Estimated by a model fitted to DFT

A single W atom replacing Hf adjacent to a vacancy left by a missing O atom in HfO2 (Pca21) was studied in ML-estimated HSE06 (remark: shallow levels aren't counted), where its transition level above valence band (-4/-6) equals 5.83 eV.